| Crystal | Space group | Theory | Band gap Eg including spin-orbit coupling (r2SCAN) [eV] |
|---|---|---|---|
| Cs₂GeF₈ | C2/m, monoclinic | ML-r2SCAN with spin–orbit coupling | 3.86 |
| Ra2As2O7 | C2/m | ML-r2SCAN with spin–orbit coupling | 3.90 |
| C₁₁H₁₃BrB₂O | P2₁, monoclinic | ML-r2SCAN with spin–orbit coupling | 3.39 |
| ordered Na₂Cd₀.₅Zn₀.₅Ge₂O₆ | C2, monoclinic | ML-r2SCAN with spin–orbit coupling | 3.04 |
| CdIn3AsTe4 | P1 | ML-r2SCAN with spin–orbit coupling | 0.80 |
| K3GaO3 | C2/m | ML-r2SCAN with spin–orbit coupling | 3.38 |
| LaAl₃Te₂Se₄ | C2/m, monoclinic | ML-r2SCAN with spin–orbit coupling | 1.98 |
| MgAsS₃ | C2/m, monoclinic | ML-r2SCAN with spin–orbit coupling | 2.39 |